Estimates for ideal, clean interfaces

1. ZrW₂(100) (Fd3̄m)/SrZnF₄(001) (I4₁/a) interface: surrogate r2SCAN+rVV10 (remark: this method failed a lab check: work of separation) work of separation 1.9 J/m²
2. P4/mmm FePd(001) on I-4 Ni3P(110): surrogate r2SCAN+rVV10 work of separation 3.8 J/m²
3. Ca₃V₂O₈(100) (C2/m)/Y₃GaO₆(110) (Cmc2₁) interface: surrogate r2SCAN+rVV10 work of separation 1.6 J/m²
4. Pb(001) in contact with ZrN(001): surrogate r2SCAN+rVV10 (remark: this method has passed no lab check, and failed one on pairs that react) work of separation 1.2 J/m²
5. Pm-3m Ti3AlN(110) on Pnma LaInO3(110): surrogate r2SCAN+rVV10 (remark: this method failed a lab check: work of separation) work of separation 3.4 J/m²
6. Mo(100) (Im3̄m)/AlSb(110) (F4̄3m) interface: surrogate r2SCAN+rVV10 (remark: this method failed a lab check: work of separation) work of separation 3 J/m²
7. Nb(110) (Im3̄m)/Nb₂B₃(010) (Cmcm) interface: surrogate r2SCAN+rVV10 work of separation 4.1 J/m²
8. Hf₃AlN(001) (Cmcm)/NdCd(110) (Pm3̄m) interface: surrogate r2SCAN+rVV10 work of separation 2.5 J/m²
9. CdAs₂(100) (I4₁22)/LaCuOS(101) (P4/nmm) interface: surrogate r2SCAN+rVV10 work of separation 0.7 J/m²
10. NbIr₃(100) (Pm3̄m)/TlBr(100) (Pm3̄m) interface: surrogate r2SCAN+rVV10 (remark: this method failed a lab check: work of separation) work of separation 1 J/m²
11. Hf₅Si₃(101̄0) (P6₃/mcm)/CuInS₂(110) (I4̄2d) interface: surrogate r2SCAN+rVV10 (remark: this method failed a lab check: work of separation) work of separation 2.8 J/m²
12. YbIn(110) (Pm3̄m)/GaN(110) (F4̄3m) interface: surrogate r2SCAN+rVV10 (remark: this method failed a lab check: work of separation) work of separation 1.8 J/m²
13. I41md NbAs(103) on I4/mmm In(001): surrogate r2SCAN+rVV10 work of separation 1.4 J/m²
14. ScSi(001) (Cmcm)/NbAu₂(101̄0) (P6/mmm) interface: surrogate r2SCAN+rVV10 work of separation 3.4 J/m²
15. Si(110) (Fd3̄m)/BaMoO₄(001) (I4₁/a) interface: surrogate r2SCAN+rVV10 work of separation 1 J/m²
16. V₃Ge(110) (Pm3̄n)/Pd₂Ge(101̄0) (P6̄2m) interface: surrogate r2SCAN+rVV10 work of separation 4.3 J/m²
17. Nb₂Se₃(101̄) (P2₁/m)/Zr₃GeO₈(001) (I4̄2m) interface: surrogate r2SCAN+rVV10 (remark: this method failed a lab check: work of separation) work of separation 0.4 J/m²
18. Ca₄P₂O(101) (I4/mmm)/ZnSiO₃(100) (C2/c) interface: surrogate r2SCAN+rVV10 work of separation 1.9 J/m²
19. Ag₂SO₄(011) (Fddd)/NaCl(100) (Fm3̄m) interface: surrogate r2SCAN+rVV10 work of separation 0.5 J/m²
20. Cmcm HfGe2(010) on Pbcn Rh2S3(100): surrogate r2SCAN+rVV10 (remark: this method failed a lab check: work of separation) work of separation 2.4 J/m²
21. PdTe₂(0001) (P3̄m1)/Ga₂Te₅(100) (I4/m) interface: surrogate r2SCAN+rVV10 (remark: this method failed a lab check: work of separation) work of separation 0.3 J/m²
22. CaMg₂Sb₂(0001) (P3̄m1)/RbDyO₂(101̄1) (R3̄m) interface: surrogate r2SCAN+rVV10 work of separation 0.8 J/m²
23. Al(111) (Fm3̄m)/LaMg(111) (Pm3̄m) interface: surrogate r2SCAN+rVV10 work of separation 2 J/m²
24. W(110) (Im3̄m)/Li(111) (Im3̄m) interface: surrogate r2SCAN+rVV10 work of separation 2.5 J/m²